Surrogate-model predictions for real and hypothetical materials (not simulated directly):

[ML-r²SCAN+rVV10] amorphous 61.3Al2O3-29SiO2-9.7HfO2 (mol%) (remark: a learned potential made the glass): Young's modulus (Y) = 139 GPa
[ML-r²SCAN] W, isolated Sn solute atom: solution enthalpy referenced to the pure solute element = 1.84 eV
[ML-HSE06 + SOC] In0.375Al0.625As/In0.5625Ga0.4375As0.75P0.25 on AlAs(001) (remark: this method failed a lab check): conduction band step from In0.375Al0.625As to In0.5625Ga0.4375As0.75P0.25 = -0.56 eV
[ML-r²SCAN] W9Pd2Mo8Nb4Mn4 (P-6m2, #187): plasma frequency ω_p = 2.81 eV
[ML-r²SCAN+rVV10] orthorhombic perovskite BaTiO3(100) deposited on Sr2ZnO3(001) [C2/c] (remark: this method failed a lab check): separation work = 2.27 J m⁻²
[ML-r²SCAN] Sc2Sb/CdZnTe2(110) contact: interfacial energy = -0.39 J m⁻²
[ML-r²SCAN] Pd5Ni3Cd16 (R3m, #160): predicted band gap = 0.00 eV
[ML-r²SCAN+rVV10] Rb2CaH4(001) deposited on Zn2SnO4(010) [spinel (110)] (remark: this method failed a lab check): separation work = 1.40 J m⁻²
[ML-r²SCAN with HSE06's shift] amorphous Hf44Zr30La26 oxide (remark: a learned potential made the glass; this method failed a lab check): predicted Tauc gap = 5.31 eV
[ML-r²SCAN+U] PaMnBeO5 (C2/c, #15): formation energy = -2.98 eV per atom
[ML-r²SCAN] TiAgO3 (P-1, #2): static dielectric constant κ = 29.9
[ML-r²SCAN] Zr6RbO12 (R-3, #148): formation energy = -3.48 eV per atom
[an ML model of a dielectric-dependent hybrid + SOC] SrTiO3/NaNbO3, strained to LSAT (001) (remark: this method failed a lab check): conduction band step from SrTiO3 to NaNbO3 = -0.38 eV
[ML-HSE06 on a learned potential's paths] BaMg3S4 (I-42m, #121), V(Mg) migration, ion charge: 2, path: the easiest: diffusion barrier = 0.78 eV
[ML-r²SCAN] Pu6AsS5 (C2/m, #12), neutral plutonium vacancy, Pu-rich conditions: E_f = 2.18 eV
[ML-HSE06] BiYTe3 (R3m), Bi vacancy (remark: further charges may be stable): (-/0) thermodynamic transition level above the valence band edge = 0.01 eV